Values estimated by a neural network:

We ran ML-r²SCAN on MgPt2Sc (Pc) and found that its bulk elastic modulus is 134 GPa. We ran ML-r2SCAN+U on Mn2Si2O7 (Cmcm) and found that its hole eff. mass is 4.8 m_0. When Pnma NiGe(101) on F-43m CdS(110) is calculated with ML-r2SCAN+rVV10 (remark: this method failed a lab check), the ideal work of separation is 1.21 J/m^2. When the point defect N_{O} in AlLiSi2O6 (C2/c) (in the growth that favours it most) is calculated with ML-r2SCAN with HSE06 band edges (remark: further charges may be stable), the defect formation energy with EF halfway between the VBM and CBM is 1.38 eV. When the (01-15) surface of PbNi2GeO6 (R3) (from the bulk band edges) is calculated with ML-r2SCAN+U, the ionization potential is 7.04 eV. When TlSr7(Sn2)8 (Fmm2) is calculated with ML-PBE0, the predicted band-gap energy is 0.09 eV. When single-layer PtS2 contacted by WSi2(110) is calculated with ML-r2SCAN+rVV10, the rigid work of separation is 1.43 J/m^2. We ran ML-r2SCAN+U and HSE06 on Mg3TeS6 (R3) and found that its electronic dielectric constant is 6.17. When AlDySb2 (C2221) is calculated with ML-r²SCAN, the electron-phonon resistivity at 300 K is 32.2 uOhm cm. When amorphous calcium-silicon-sulfur (19 at.% Ca, 29 at.% Si and 52 at.% S) is calculated with ML-r2SCAN+rVV10 (remark: a learned potential made the glass), the formation energy per atom (E_form) is -1.09 eV/atom. We ran ML-r2SCAN+U and HSE06 on CsRb5ZnFeO5 (Cm) and found that its static dielectric constant ε0 is 10.1. We ran ML-r²SCAN on a dilute Ag impurity in iridium (Ir) (Fm-3m) and found that its enthalpy of dissolution of the solute from its elemental form is 1.61 eV. When the (013) surface plane of zinc silicate (Zn2SiO4) (Imma) is calculated with ML-r²SCAN, the ionization potential is 6.15 eV. When diffusion of interstitial silver in Ag3Ge9As8P4 (P-43m) (ion charge: 3, path: the easiest) is calculated with ML-r2SCAN on a learned potential's paths, the Em is 0.24 eV. When the Cd3Al–Al2O3 interface, with 2 interfacial O atoms per nm² is calculated with ML-r²SCAN (remark: a learned potential made the glass; this method failed a lab check), the eWF is 4.17 eV. We ran ML-r2SCAN+U on VLi5Si2O8 (C2) and found that its formation energy from the elements is -2.71 eV/atom. When the (010) surface plane of SrSbO2Cl (P-1) is calculated with ML-r2SCAN+rVV10, the ionization potential is 6.05 eV. We ran ML-r2SCAN+rVV10 on Mo(110) [Im-3m] grown on Mg(0001) [P63/mmc] (remark: this method failed a lab check) and found that its ideal work of separation is 2.75 J/m^2. We ran an ML model of the study of adsorption in HSE06 (starting from r2SCAN's structures) on the (001) surface plane of Te10Al3Ga3 (C2/m) and found that its E_ads of OH (HSE06) is 0.65 eV. When the (110) surface plane of V3La2Cs3O12 (Pccn) is calculated with ML-r²SCAN, the ionization potential is 5.28 eV. We ran ML-r2SCAN+rVV10 on K2MgNp2Se6 (C2/m) and found that its predicted band-gap energy is 1.23 eV. We ran ML-HSE06 with spin–orbit coupling on the In0.9375Ga0.0625As/Hg0.375Zn0.625S0.3125Te0.6875 heterojunction on a (110) InP substrate (remark: this method failed a lab check) and found that its VBM of the first layer relative to the second layer is 0.12 eV. We ran ML-r2SCAN+rVV10 on CaBiTe2Br (Cmcm) and found that its electron effective mass is 0.268 m_0. When the (001) surface plane of Pb7Zn7Na14BaO36 (P2/m) is calculated with ML-r2SCAN+rVV10, the ionization potential is 4.96 eV.